Estimates for ideal, clean interfaces

Fm3̄m ZrB₁₂(100) with a Pnma PtGe(001) overlayer | ML-estimated r2SCAN+rVV10 | separation work: 2.5 J/m²
I4/mmm Gd2BiO2(001) on I4/mmm MoSi2(001) | ML-estimated r2SCAN+rVV10 | separation work: 2.6 J/m²
I4/mmm Th₂N₂Te(103) with a Pm3̄m ZrRu(110) overlayer | ML-estimated r2SCAN+rVV10 (remark: this method failed a lab check: work of separation) | separation work: 2.1 J/m²
P4/mmm TiAlN2(110) [rock salt (100)] on P63/mmc NiSb(10-11) | ML-estimated r2SCAN+rVV10 | separation work: 2.1 J/m²
I4/mmm Hf3Te2(001) on Fm-3m ScB12(111) | ML-estimated r2SCAN+rVV10 | separation work: 0.5 J/m²
Fm-3m Co2FeGa(111) on Fm-3m ZrO2(111) | ML-estimated r2SCAN+rVV10 (remark: this method failed a lab check: work of separation) | separation work: 1.8 J/m²
I4/mcm Fe2B(001) on Fm-3m HfN(100) | ML-estimated r2SCAN+rVV10 | separation work: 3.1 J/m²
I4̄2d MgSiAs₂(110) with a P6₃/mmc Nb₄AlC₃(0001) overlayer | ML-estimated r2SCAN+rVV10 (remark: this method failed a lab check: work of separation) | separation work: 2.8 J/m²
I4/m Zr5Te4(110) on Fd-3m Si(100) | ML-estimated r2SCAN+rVV10 (remark: this method failed a lab check: work of separation) | separation work: 1.4 J/m²
P6₃/mmc Cd(101̄1) with a Fd3̄m LiGa(100) overlayer | ML-estimated r2SCAN+rVV10 | separation work: 1.4 J/m²
P4/mmm TiAl(110) on P63/mmc Nb2GaC(0001) | ML-estimated r2SCAN+rVV10 | separation work: 4.5 J/m²
Pm3̄m LaPd₃(100) with a Pm3̄m ThRh₃(111) overlayer | ML-estimated r2SCAN+rVV10 | separation work: 3.3 J/m²